ML-r2SCAN with hybrid band edges gives Nb0.8Sr0.2O1.6N0.4 on SiGe3 (remark: a learned potential made the glass; this method failed a lab check) an electron tunneling barrier of 0.70 eV. ML-r2SCAN with hybrid band edges predicts that AmTaO4 on In2AsP (remark: a learned potential made the glass; this method failed a lab check) has an electron tunneling barrier of 2.64 eV. ML-r2SCAN with hybrid band edges predicts that SnO1.45N0.36 on ML WS2 (remark: a learned potential made the glass; this method failed a lab check) has an electron tunneling barrier of -0.92 eV. ML-r2SCAN with hybrid band edges predicts that La0.9Y0.1O1.5 on Ge7Sn (remark: a learned potential made the glass; this method failed a lab check) has an electron tunneling barrier of 3.12 eV. ML-r2SCAN with hybrid band edges predicts that amorphous B2Hf2O7 on monolayer MoTe2 (remark: a learned potential made the glass; this method failed a lab check) has an electron tunneling barrier of 1.97 eV. ML-r2SCAN with hybrid band edges gives Y0.6Ge0.4O1.7 on InP (remark: a learned potential made the glass; this method failed a lab check) an electron tunneling barrier of 2.11 eV. ML-r2SCAN with hybrid band edges predicts that amorphous La0.6Be0.4O1.3 on monolayer MoS2 (remark: a learned potential made the glass; this method failed a lab check) has an electron tunneling barrier of 3.81 eV. ML-r2SCAN with hybrid band edges predicts that NdScO3 on GaAs (remark: a learned potential made the glass; this method failed a lab check; 4f levels left out) has an electron tunneling barrier of 1.94 eV. ML-r2SCAN with hybrid band edges predicts that Ge0.8B0.2O1.9 on ML MoTe2 (remark: a learned potential made the glass; this method failed a lab check) has an electron tunneling barrier of 0.54 eV. ML-r2SCAN with hybrid band edges predicts that B0.8Sm0.2O1.5 on GaN (remark: a learned potential made the glass; this method failed a lab check; 4f levels left out) has an electron tunneling barrier of 3.70 eV. ML-r2SCAN with hybrid band edges gives amorphous Si0.8Ti0.2O1.45N0.36 on GaN (remark: a learned potential made the glass; this method failed a lab check) an electron tunneling barrier of 2.12 eV. ML-r2SCAN with hybrid band edges predicts that amorphous Sr0.6Si0.4O1.4 on 4H-SiC (remark: a learned potential made the glass; this method failed a lab check) has an electron tunneling barrier of 0.97 eV.